Machine-learning estimates, not calculations

compound & method & remark & result \\
\hline
CsCl-type HoRh (100)/face-centered cubic Au (111) interface & ML-r²SCAN+rVV10 & - & interface separation energy 3.1 J/m2 \\
orthorhombic La$_{3}$TaO$_{7}$ (001)/cubic GaP (110) interface & ML-r²SCAN+rVV10 & - & interface separation energy 1.3 J/m2 \\
β-Ta$_{2}$N (11-2-1)/trigonal Hf$_{2}$N$_{2}$S (01-11) interface & ML-r²SCAN+rVV10 & this method failed a lab check: work of separation & interface separation energy 2.3 J/m2 \\
cubic MgTe$_{2}$ (100)/orthorhombic RuSb$_{2}$ (101) interface & ML-r²SCAN+rVV10 & - & interface separation energy 1.1 J/m2 \\
orthorhombic InS (010)/hexagonal NaO (10-10) interface & ML-r²SCAN+rVV10 & - & interface separation energy 1.1 J/m2 \\
P4/mmm MnPt(001) on P4/mmm CoPt(001) & ML-r²SCAN+rVV10 & - & interface separation energy 4.6 J/m2 \\
film of Al$_{3}$Sc (111) on Co-terminated CoSi (111) (FeSi type) & ML-r²SCAN+rVV10 & this method has passed no lab check, and failed one on pairs that react & work of interfacial separation per unit area 3 J/m2 \\
fcc Cu (111)/cubic LaZn (100) interface & ML-r²SCAN+rVV10 & - & interface separation energy 2.7 J/m2 \\
rhombohedral Bi (0001)/α-Tl (0001) interface & ML-r²SCAN+rVV10 & - & interface separation energy 0.6 J/m2 \\
orthorhombic CaSO$_{4}$ (010)/tetragonal SrHBr (001) interface & ML-r²SCAN+rVV10 & - & interface separation energy 0.2 J/m2 \\
fcc Cu (110)/rhombohedral CuAlO$_{2}$ (01-12) interface & ML-r²SCAN+rVV10 & this method failed a lab check: work of separation & interface separation energy 1.3 J/m2 \\
face-centered cubic Al (110)/α-NaFeO2-type KBiS$_{2}$ (11-20) interface & ML-r²SCAN+rVV10 & this method failed a lab check: work of separation & interface separation energy 0.8 J/m2 \\
R-3m HgIn(10-14) on Cmcm SnSe(010) & ML-r²SCAN+rVV10 & this method failed a lab check: work of separation & interface separation energy 0.6 J/m2 \\
tetragonal ZrAl$_{3}$ (001)/orthorhombic TlAgTe (100) interface & ML-r²SCAN+rVV10 & this method failed a lab check: work of separation & interface separation energy 1.2 J/m2 \\
D0a Cu$_{3}$Al (021)/orthorhombic ScGe (111) interface & ML-r²SCAN+rVV10 & - & interface separation energy 2.3 J/m2 \\
cubic ThN (100)/rhombohedral BaGeF$_{6}$ (01-12) interface & ML-r²SCAN+rVV10 & this method failed a lab check: work of separation & interface separation energy 1.4 J/m2 \\
P4/mmm MnPt(001) on Cmce LaOS(111) & ML-r²SCAN+rVV10 & this method failed a lab check: work of separation & interface separation energy 1.6 J/m2 \\
C2/m Hf2Te(001) on Fm-3m CaO(100) & ML-r²SCAN+rVV10 & this method failed a lab check: work of separation & interface separation energy 0.6 J/m2 \\
tetragonal Ta$_{5}$Ge$_{3}$ (101)/monoclinic Pd$_{5}$B$_{2}$ (100) interface & ML-r²SCAN+rVV10 & - & interface separation energy 4 J/m2 \\
tetragonal MnO$_{2}$ (100)/tetragonal SnO$_{2}$ (110) interface & ML-r²SCAN+rVV10 & - & interface separation energy 1.3 J/m2 \\
Fm-3m Li2Te(110) on F-43m ScNiBi(110) & ML-r²SCAN+rVV10 & - & interface separation energy 1.3 J/m2 \\
Fd-3m NdMg2(111) on P63/mmc Ti2InN(0001) & ML-r²SCAN+rVV10 & - & interface separation energy 2.9 J/m2 \\
cubic GaN (110)/tetragonal Ba$_{2}$ZrO$_{4}$ (001) interface & ML-r²SCAN+rVV10 & - & interface separation energy 0.9 J/m2 \\
RuAl(110) on Si3N4(10−10) (α-silicon nitride structure) & ML-r²SCAN+rVV10 & this method failed its lab check & work of interfacial separation per unit area 2.7 J/m2 \\
tetragonal Ni$_{3}$P (100)/cubic LiBr (100) interface & ML-r²SCAN+rVV10 & this method failed a lab check: work of separation & interface separation energy 0.6 J/m2 \\
tetragonal WSi$_{2}$ (110)/cubic BP (110) interface & ML-r²SCAN+rVV10 & this method failed a lab check: work of separation & interface separation energy 2.4 J/m2 \\
cubic ScPdSb (100)/cubic CsBr (110) interface & ML-r²SCAN+rVV10 & - & interface separation energy 0.6 J/m2 \\
cubic Nb$_{3}$Al$_{2}$C (110)/cubic Li$_{2}$Se (110) interface & ML-r²SCAN+rVV10 & this method failed a lab check: work of separation & interface separation energy 1.2 J/m2 \\
cubic V$_{3}$Ge (100)/cubic Cs$_{2}$SnCl$_{6}$ (100) interface & ML-r²SCAN+rVV10 & this method failed a lab check: work of separation & interface separation energy 0.4 J/m2 \\
orthorhombic K$_{2}$PtS$_{2}$ (001)/orthorhombic Y$_{3}$GaO$_{6}$ (110) interface & ML-r²SCAN+rVV10 & - & interface separation energy 0.9 J/m2 \\
rhombohedral Bi$_{2}$Se$_{3}$ (0001)/hexagonal Sc$_{2}$O$_{2}$S (0001) interface & ML-r²SCAN+rVV10 & - & interface separation energy 0.3 J/m2 \\
hexagonal Ta$_{5}$N$_{6}$ (0001)/orthorhombic BaCO$_{3}$ (100) interface & ML-r²SCAN+rVV10 & this method failed a lab check: work of separation & interface separation energy 1.5 J/m2 \\